Estimated by a model fitted to DFT

Crystal & Method & Remark & W$_{sep}$ [J m-2] \\
\hline
Pm-3m RuAl(110) deposited on P2$_1$/c As$_2$Se$_3$(010) & ML-r²SCAN+rVV10 & this method failed a lab check: work of separation & 1.61 \\
Pmmn TaNi$_3$(001) deposited on I4/mcm CoSn$_2$(101) & ML-r²SCAN+rVV10 & - & 2.91 \\
P42/mnm IrO2(101) on Pc Ag2ZnSiO4(010) & ML-r²SCAN+rVV10 & this method failed a lab check: work of separation & 1.49 \\
Rh(001) on TaN-ended TaN(0001) (ε-TaN structure) & ML-r²SCAN+rVV10 & this method has passed no lab check, and failed one on pairs that react & 3.25 \\